Read every value below as a machine-learned estimate of what the stated method would give, not as a calculation or measurement. Some random noise has been added.

As for a defect pair of Ca replacing Ge and Ga replacing Si (CaGe–GaSi) in zincblende Si$_{0.5}$Ge$_{0.5}$ (F$\bar{4}$3m, ordered alloy phase), the pair binding energy for neutral defects (positive = bound) with surrogate HSE comes out at 0.9 eV.
Going by surrogate r²SCAN, the segregation energy (final minus initial energy as the dopant leaves the semiconductor interior for the best interface site) for the As-on-Si substitution at the boundary between Si(100) and a film of a-Sn₀.₆Zn₀.₄O₁.₆ (remark: an idealized interface; a learned potential made the glass) should be -0.8 eV.
When a vacancy decorated with three Zn and one Mg on adjacent substitutional sites in diamond-cubic Ge (Fd3̄m, No. 227) (remark: all defects neutral) is treated with surrogate HSE, the total cluster binding energy is 3.6 eV.
Surrogate r²SCAN+rVV10 relaxed separation work for Sn(100) on C49-structured TiSi₂(010) with B impurities at 5.3e14 cm⁻² between them (remark: this method has passed no lab check, and failed one on pairs that react): 1.49 J/m².
Applied to a pair made of silver at an interstitial site and carbon on the oxygen site (Ag$_{i}$–C$_{O}$) in anatase titanium dioxide (#141), surrogate HSE gives the pairing energy (neutral defects, isolated defects minus complex) as 2.8 eV.
The binding energy (positive if they attract) (between neutral defects) for the Pd interstitial complexed with the Ni interstitial in diamond cubic Si, according to surrogate HSE, is 1.2 eV.
At the surrogate r²SCAN level, the minimum segregation energy (interface minus semiconductor interior, at the most favourable site) for one C atom in an interstitial position at the Si(110) face beneath a layer of ScIr (remark: an idealized interface) is -1.7 eV.
With surrogate HSE, the binding energy (positive if they attract) (between neutral defects) for a nearest-neighbor W(Al)–Au(i) pair in theta-aluminum oxide is about 0.7 eV.
We consider Te on O's site next to interstitial Pd in HfO2 (Pca21), for which the surrogate HSE binding energy (> 0 is attractive) for neutral defects is 1.6 eV.
The short answer is that the surrogate r²SCAN+rVV10 relaxed separation work for VB(101) coated with Sc(0001), with 13.3 atoms of O per square nanometre at the boundary (remark: this method has passed no lab check, and failed one on pairs that react) is 2.4 J/m².
